# Neural-network predictions for known or invented materials (not simulated directly)

NaCN2H (Pbcm); ML-r2SCAN meta-GGA; zero point energy 137 meV/atom
orthorhombic Y₂O₂(O₂) (Immm, #71); ML-r2SCAN meta-GGA; zero point energy 62.8 meV/atom
orthorhombic CuCoGeS₄ (Imma, #74); ML-r2SCAN meta-GGA; zero point energy 47.0 meV/atom
tetragonal Ta₂Ru₂TlBi (I4̄2d, #122); ML-r2SCAN meta-GGA; zero point energy 26.5 meV/atom